Estimates, from a fitted model

ML-estimated surface electron affinity [eV]:
SiH6CNCl3: 1.92
RbSnCl3: 2.70
RbYb3Cl10: 3.83
CsAg: 1.68
Ba3Tl4Te9: 3.76
InSi3N5: 3.10
SrH5CN2Cl3: 1.89